Estimates, from a fitted model

ML-estimated lattice constant a [Å]
Sr2F2Al2OS2 (#139) | 4.06
Pd2Ir (#140) | 3.74
GaIS3 (#166) | 9.4
SGa2 (P6/mmm) | 4.07
Nb5.061Si2.356Fe0.548Co0.035 (P63/mcm) | 7.9
FeMo(OH)6 (P42/n) | 7.8
Ba3SrRuO6 (#167) | 10.3
BaMn1.92Fe0.08As2 (#139) | 4.14
CaY2ZnO5 (#127) | 7.5
Zn2Os (#139) | 3.52
In1.84Pb0.16O3 (#167) | 7.4
CoSnGe2 (#216) | 6.3
Lu6MnSb2 (#189) | 8.0
ScNi2NbO6 (#146) | 5.27
Sr0.72Eu0.28Ge3Pt (#107) | 5.51
TlSrCrF6 (P42/mnm) | 6.8